# Machine-learning estimates

crystal & symmetry & theory & mean electron effective mass [m_e] \\
\hline
As1 Ca1 Te1 & Pnnm, orthorhombic & ML-r2SCAN+rVV10 & 0.31 \\
In2 Se5 & C222, orthorhombic & ML-r2SCAN+rVV10 & 0.29 \\